* Fe2Si43Mo21 (#70), (011) surface plane: ML-r²SCAN E_surf 1.96 J/m^2
* Ba2Nb3O9 (#164), (0001) surface plane: ML-r2SCAN+U E_surf 1.23 J/m^2
* CsRbMgGa2 (#51), (101) surface plane: ML-r2SCAN+rVV10 E_surf 0.33 J/m^2
* BaMgBe2O4 (P-62c), (0001) surface: ML-r²SCAN E_surf 0.98 J/m^2
* antimony tetroxide (#164), (0001) surface plane: ML-r²SCAN E_surf 0.03 J/m^2
* Cs2PbGe (#122), (110) surface plane: ML-r²SCAN E_surf 0.19 J/m^2
* zinc tin antimonide (#122), (211) surface plane: ML-r²SCAN E_surf 0.58 J/m^2
* Zr2Ga (#87), (121) surface plane: ML-r²SCAN E_surf 1.78 J/m^2
* ZnCr2ZrSe6 (P2/m), (101) surface: ML-r²SCAN E_surf 0.40 J/m^2
* LaHfTa3O11 (#5), (001) surface plane: ML-r²SCAN E_surf 1.24 J/m^2
* Hf4B3C2 (#63), (221) surface plane: ML-r2SCAN+rVV10 E_surf 2.74 J/m^2
* barium cuprate (#194), (10-13) surface plane: ML-r²SCAN E_surf 0.48 J/m^2
* Sr16BiAs15 (P3m1), (10-10) surface: ML-r²SCAN E_surf 0.73 J/m^2
* germanium dioxide (#92), (113) surface plane: ML-r²SCAN E_surf 1.25 J/m^2
* Sc4Os4SiSb3 (P-43m), (100) surface: ML-r²SCAN E_surf 1.56 J/m^2
* TlMnCl3 (Pnma), (120) surface: ML-r²SCAN E_surf 0.23 J/m^2
* Bi2ZnZrO6 (#36), (530) surface plane: ML-r2SCAN+rVV10 E_surf 0.98 J/m^2
* K12As5Ge7H41 (Pm), (010) surface: ML-r²SCAN E_surf 0.16 J/m^2
* Sc2Co2Pd2CdIn (P4mm), (113) surface: ML-r²SCAN E_surf 1.55 J/m^2
* K2Na2Ca2NpSi2O11 (#14), (010) surface plane: ML-r²SCAN E_surf 0.77 J/m^2
* Ho3Fe3Bi4 (I-43d), (110) surface: ML-r²SCAN E_surf 0.77 J/m^2
* Sn3Te2I2 (#12), (001) surface plane: ML-r2SCAN+rVV10 E_surf 0.22 J/m^2
* NaTaTeO6 (#74), (112) surface plane: ML-r²SCAN E_surf 1.27 J/m^2
* lithium gallium selenide (#122), (110) surface plane: ML-r²SCAN E_surf 0.46 J/m^2
* SrSnBiSb (#129), (112) surface plane: ML-r²SCAN E_surf 0.37 J/m^2
* MnMgCd2S4 (#7), (010) surface plane: ML-r2SCAN+rVV10 E_surf 0.60 J/m^2
* AgZn2GaS4 (I-4), (103) surface: ML-r2SCAN+rVV10 E_surf 0.75 J/m^2
* titanium trisulfide (#11), (102) surface plane: ML-r2SCAN+rVV10 E_surf 0.35 J/m^2
* CaTiN (#131), (104) surface plane: ML-r²SCAN E_surf 1.24 J/m^2
* Sr4Rh9Ga5 (R-3m), (0001) surface: ML-r²SCAN E_surf 1.15 J/m^2
* Dy6Ni7Ir5Pt3 (#65), (100) surface plane: ML-r²SCAN E_surf 1.94 J/m^2
* Ni5In2C3 (#166), (01-15) surface plane: ML-r²SCAN E_surf 1.24 J/m^2